# Output of a DFT surrogate for possibly hypothetical materials (not first-principles results)

Within ML-r²SCAN, Ca2ZrRh3B3 (Amm2) is found to have an elastic shear modulus of 75 GPa. La3Sb5O12 (I-43m) was studied in ML-r²SCAN, where its εs equals 18.3. A Ga substitutional on Ti (Ga_Ti) in PZT 80/20 (Pb₅Zr₄TiO₁₅) (Cm, no. 8) (defect formation energy minimized over growth conditions) was studied in ML-r2SCAN with HSE06 band edges (remark: further charges may be stable), where its formation energy ΔEf with the Fermi level at the center of the bandgap equals -0.20 eV. A neutral O vacancy in Na6GaNb3Si6O24 (P1) (O-rich) was studied in ML-r²SCAN, where its E_form equals 4.93 eV. Within ML-HSE06 + SOC, the interface of AlₓGa₁₋ₓAs (x = 0.625) with Hg₀.₀₆₂₅Zn₀.₉₃₇₅S₀.₆₈₇₅Te₀.₃₁₂₅, strained to ZnSe (001) (remark: this method failed a lab check) is found to have a valence band lineup (Al₀.₆₂₅Ga₀.₃₇₅As measured from Hg₀.₀₆₂₅Zn₀.₉₃₇₅S₀.₆₈₇₅Te₀.₃₁₂₅) of 0.27 eV. the interface of Hg₀.₁₂₅Mg₀.₈₇₅Se₀.₀₆₂₅Te₀.₉₃₇₅ with cadmium telluride, strained to In₀.₁₈₇₅Ga₀.₈₁₂₅Sb (001) was studied in ML-HSE06 + SOC (remark: this method failed a lab check), where its valence band lineup (Hg₀.₁₂₅Mg₀.₈₇₅Se₀.₀₆₂₅Te₀.₉₃₇₅ measured from CdTe) equals -0.59 eV. Within ML-r2SCAN+rVV10, tetragonal Na₂HgO₂ (001) grown on cubic barium oxide (100) (remark: this method failed a lab check) is found to have an ideal work of separation (W_sep) of 0.47 J/m^2. Within ML-r²SCAN, Sr₃La₃Si₈Ni₂Ir₂ (C2/m, no. 12) is found to have a plasma frequency ωp of 2.76 eV. Within ML-r²SCAN, ZrAg on beryllium telluride (110) is found to have an interface energy per unit area of -0.05 J/m^2. Ag₃FeS₄ (P6̄2m, no. 189) was studied in ML-r2SCAN+rVV10, where its estimated bandgap equals 0.00 eV. monolayer platinum diselenide/vanadium disulfide was studied in ML-r2SCAN+rVV10 with HSE06 band edges (remark: this method failed a lab check), where its electron Schottky barrier equals 1.23 eV. Within ML-r²SCAN, HfAgRe3Os (R3m) is found to have an estimated bandgap of 0.00 eV.